formula, symmetry, case, theory, remark, result
BaSnO₃/CaHfO₃ (substrate: SrSnO₃(001)), -, -, an ML model of a dielectric-dependent hybrid+SOC, this method failed a lab check, valence band offset ΔEv (positive if lower in CaHfO₃) -0.3 eV
orthorhombic Y₂Si₄PtBi₃, "Pmn2₁, No. 31", -, ML-r2SCAN meta-GGA, -, plasma frequency 3.7 eV
amorphous Ge₃₈Te₃₁Se₃₁ (at.%), -, -, an ML model of a learned potential, -, density (d) 4.8 g/cm^3
tetragonal Si₂Ag₆GeTe₉ (110), "I4₁/acd, No. 142", -, ML-r2SCAN+rVV10, -, surface energy σ 0.4 J/m²
La16Mg7ZnCN18, Imm2, -, ML-r2SCAN meta-GGA, -, ΔEf -1.2 eV/atom
monoclinic CoScF₅, "C2, No. 5", -, ML-r2SCAN+U, without LO-TO splitting, highest Γ-point phonon frequency 583 1/cm
monoclinic HfSeS₂, "P2₁/m, No. 11", at 300 K, ML-r2SCAN+rVV10, -, κL (isotopically pure) 10 W/(m·K)
tetragonal Bi₂O₂Se (103) on an α-SrTa₂O₆ (100) substrate, -, -, ML-r2SCAN+rVV10 with HSE06 band edges, -, valence band offset ΔEv (positive if lower in SrTa₂O₆) 2.5 eV
rhombohedral LaCuO₂ (011̄2) on a tetragonal ZnGa₂S₄ (100) substrate, -, -, ML-r2SCAN+rVV10 with HSE06 band edges, -, valence band offset ΔEv (positive if lower in ZnGa₂S₄) 1.9 eV
amorphous (SiO₂)₀.₇(La₂O₃)₀.₂₅(MgO)₀.₀₅, -, -, ML-r2SCAN meta-GGA, a learned potential made the glass, estimated band gap (tail states included) 4.6 eV
orthorhombic CrVO₂Cl₂, "Pmm2, No. 25", -, "ML-r2SCAN, with PBEsol+U's ε∞", -, total (electronic + ionic) dielectric constant 8
TiN(001) on HfO2(001) (baddeleyite structure), -, -, ML-r2SCAN+rVV10, this method failed a lab check, interfacial cleavage energy 1.4 J/m²